{"formula": "film of Sr3Ni on Al2O3", "xc": "ML-r2SCAN meta-GGA", "remark": "a learned potential made the glass; this method failed a lab check", "Φm,eff [eV]": 3.2}
{"formula": "film of La on HfSiO4", "xc": "ML-r2SCAN meta-GGA", "remark": "a learned potential made the glass; this method failed a lab check", "Φm,eff [eV]": 3.7}
{"formula": "crystalline Ir3Cu on amorphous Al2O3", "xc": "ML-r2SCAN meta-GGA", "remark": "a learned potential made the glass; this method failed a lab check", "Φm,eff [eV]": 5.2}
{"formula": "film of MnSi on HfSiO4", "xc": "ML-r2SCAN meta-GGA", "remark": "a learned potential made the glass; this method failed a lab check", "Φm,eff [eV]": 4.5}
{"formula": "film of Ir3Ga on HfO2", "xc": "ML-r2SCAN meta-GGA", "remark": "a learned potential made the glass; this method failed a lab check", "Φm,eff [eV]": 4.5}
{"formula": "film of Re3Mn on SiO2", "xc": "ML-r2SCAN meta-GGA", "remark": "a learned potential made the glass; this method failed a lab check", "Φm,eff [eV]": 4.3}
{"formula": "film of SiZr on HfO2, with 4.5 interfacial O atoms per nm²", "xc": "ML-r2SCAN meta-GGA", "remark": "a learned potential made the glass; this method failed a lab check", "Φm,eff [eV]": 3.7}
{"formula": "film of crystalline WN on SiO2", "xc": "ML-r2SCAN meta-GGA", "remark": "a learned potential made the glass; this method failed a lab check", "Φm,eff [eV]": 4.4}
{"formula": "film of Zr3Nb on HfSiO4", "xc": "ML-r2SCAN meta-GGA", "remark": "a learned potential made the glass; this method failed a lab check", "Φm,eff [eV]": 3.9}
{"formula": "film of crystalline NiZrN2 on HfSiO4", "xc": "ML-r2SCAN meta-GGA", "remark": "a learned potential made the glass; this method failed a lab check", "Φm,eff [eV]": 4.1}
{"formula": "film of Cd3Si on ZrO2, with 4.5 interfacial O atoms per nm²", "xc": "ML-r2SCAN meta-GGA", "remark": "a learned potential made the glass; this method failed a lab check", "Φm,eff [eV]": 4.4}
{"formula": "film of Pb3Nb on SiO2", "xc": "ML-r2SCAN meta-GGA", "remark": "a learned potential made the glass; this method failed a lab check", "Φm,eff [eV]": 4.0}